{"formula": "Ba3Eu2O7", "sg": "I4/mmm", "case": "(107) surface plane", "xc": "ML-r²SCAN", "surface energy per unit area [J/m²]": 0.7}
{"formula": "amorphous Fe–Zr–Ni–Cr (67 at.% Fe, 16 at.% Zr, 12 at.% Ni and 5 at.% Cr)", "xc": "ML-r²SCAN", "remark": "a learned potential made the glass", "mass density (ρ) [g/cm3]": 7.6}